Machine-learning estimates, not calculations

cubic BN, nearest-neighbour pair of Se occupying one N site and one F atom in place of a host N atom
functional: surrogate HSE06
Fermi-level-dependent binding energy at the valence band's top: -1.26 eV